{"formula": "Al5C3N", "sg": "P63mc", "xc": "ML-r2SCAN meta-GGA", "electronic dielectric constant": 6.49}
{"formula": "TaC (100)/monolayer ZrNCl junction", "xc": "ML-r2SCAN+rVV10 with HSE06 band edges", "remark": "this method failed a lab check", "n-type Schottky barrier height [eV]": 0.03}
{"formula": "Si-B-O-N glass (cation ratio Si:B = 91:9, N/(N+O) = 0.45)", "xc": "ML-r2SCAN+rVV10", "remark": "a learned potential made the glass", "dens. [g/cm^3]": 2.59}
{"formula": "ZnPtF₆ (01-12)/ZnSnF₆ (01-12) stack", "xc": "ML-r2SCAN+rVV10", "remark": "this method failed a lab check", "separation work [J m⁻²]": 0.87}
{"formula": "Ga₂AsSb (001)–TaSi₂ interface", "xc": "ML-r2SCAN meta-GGA", "interface energy [J m⁻²]": 1.55}
{"formula": "ZrAgSn", "sg": "P63mc", "case": "Ag and Zr on each other's sites, charge: 0", "xc": "ML-r2SCAN meta-GGA", "close anti-site pair energy [eV]": 1.55}
{"formula": "Rb₆NbF₁₂", "sg": "R-3, no. 148", "xc": "ML-r2SCAN meta-GGA", "E_f [eV atom⁻¹]": -3.01}
{"formula": "Fr₂LuAgBr₆", "sg": "Fm-3m, no. 225", "xc": "ML-HSE06 hybrid DFT", "predicted band-gap energy [eV]": 4.35}
{"formula": "C16H38I2Cl4O2", "sg": "P-1", "xc": "ML-r2SCAN+rVV10", "electron effective mass [m0]": 3.3}
{"formula": "Ca₃IrN₃", "sg": "P6₃/m, no. 176", "xc": "ML-HSE06 hybrid DFT", "predicted band-gap energy [eV]": 0.00}
{"formula": "CuRhO₂ (10-14)/HgCdO₂ (100)", "xc": "ML-r2SCAN+rVV10 with HSE06 band edges", "valence-band edge of CuRhO₂ above that of HgCdO₂ [eV]": 0.56}
{"formula": "Ag–Si–Te glass (23 at.% Ag, 22 at.% Si and 55 at.% Te)", "xc": "ML-r2SCAN+rVV10", "remark": "a learned potential made the glass", "formation energy relative to the pure elements [eV atom⁻¹]": 0.03}